SrZn<sub>2</sub>F<sub>6</sub> (strontium zinc fluoride) (No. 162)
functional: ML-r²SCAN+U
vibrational free energy (1000 K): -320 meV/atom

intermetallic Ba<sub>6</sub>RhPtAg<sub>2</sub> (No. 146)
functional: ML-r²SCAN
states at Fermi level with spin-orbit coupling: 0.71 per eV per atom

Ca<sub>2</sub>Ga<sub>16</sub>Ni<sub>12</sub>Sn<sub>3</sub>Rh<sub>3</sub> (No. 225)
functional: ML-r²SCAN
permittivity at 633 nm (ε2): 19.2

BaSrP2PdRhO2 (C2/m)
functional: ML-r²SCAN
interband ε2 (5 eV): 4.21

Y2Te4O11 (C2/c)
functional: ML-r²SCAN
distance to the next valence band: 0.049 eV

intermetallic Sc<sub>2</sub>MgNb (No. 65)
functional: ML-r²SCAN
hydrostatic bulk modulus: 63 GPa

intermetallic Mg<sub>6</sub>FeSc<sub>12</sub> (No. 148)
functional: ML-r²SCAN
interband ε2 (1.25 eV): 29.6

MgNiPt<sub>2</sub>B (magnesium nickel platinum boride) (No. 123)
functional: ML-r²SCAN
rms Fermi velocity: 4.48 ×10⁵ m/s